Approximate values from a learned model for real and hypothetical materials (not calculations).

formula & symmetry & system & theory & remark & predicted band gap at the surface [eV] \\
\hline
Ca2BiPtO6 & C2/m & (20-1) surface & ML-r2SCAN & - & 0.3 \\
ordered Mg$_{0.75}$Zn$_{0.25}$S & P-43m, No. 215 & (100) slab & ML-r2SCAN+rVV10 & - & 3.3 \\
AgHgBSe$_3$ & Cc, No. 9 & (010) slab & ML-r2SCAN & - & 0.7 \\
olivine-type Mg$_2$GeSe$_4$ & - & (011) slab & ML-r2SCAN & - & 1.6 \\
Fe2VIn & Fm-3m & (110) surface & ML-r2SCAN & - & 0.4 \\
TlGeSb$_5$RhSe$_6$S$_5$ & P-1, No. 2 & (010) slab & ML-r2SCAN & - & 0.6 \\
SrSm$_2$PtO$_5$ & P4/mbm, No. 127 & (100) slab & ML-r2SCAN & 4f levels left out & 1.8 \\
Tl$_3$Nb$_2$Br$_9$ & P6$_3$/mmc, No. 194 & (10-10) slab & ML-r2SCAN+rVV10 & - & 0.7 \\
Ge(SeO3)2 & P21/c & (001) surface & ML-r2SCAN & - & 4.0 \\
Ba3GdInTe6 & R-3c & (01-12) surface & ML-r2SCAN+rVV10 & - & 1.2 \\
PbScS$_2$F & P4/nmm, No. 129 & (001) slab & ML-r2SCAN+rVV10 & - & 0.7 \\
Mn2P2O7 & C2/m & (31-1) surface & ML-r2SCAN+U & - & 3.7 \\
NbBiO$_4$ & C2/m, No. 12 & (010) slab & ML-r2SCAN+U & - & 2.9 \\
Hf$_6$Zn$_{15}$Pb$_4$O$_{35}$ & P6$_3$, No. 173 & (10-11) slab & ML-r2SCAN & - & 1.1 \\
SrTeO3 & P21/m & (010) surface & ML-r2SCAN & - & 2.9 \\
CdCl2-type nickel dioxide & - & (11-26) slab & ML-r2SCAN+U & - & 0.8 \\
Rb4PbO4 & P21/c & (10-1) surface & ML-r2SCAN+rVV10 & - & 1.8 \\
CaNi$_2$O$_3$ & Immm, No. 71 & (001) slab & ML-r2SCAN+U & - & 2.5 \\
Ca2NiTeO6 & C2/m & (31-1) surface & ML-r2SCAN & - & 2.5 \\
Li$_3$Ag$_{12}$NO$_8$ & Ibam, No. 72 & (110) slab & ML-r2SCAN & - & 0.6 \\
Y$_3$AgGeS$_7$ & Pnma, No. 62 & (100) slab & ML-r2SCAN & - & 1.7 \\
AgInF$_4$ & P4/mmm, No. 123 & (101) slab & ML-r2SCAN & - & 1.3 \\
Cs2CaCl4 & Pnma & (001) surface & ML-r2SCAN+rVV10 & - & 5.6 \\
Sn5W8O22 & P63/m & (11-20) surface & ML-r2SCAN+U & - & 1.7 \\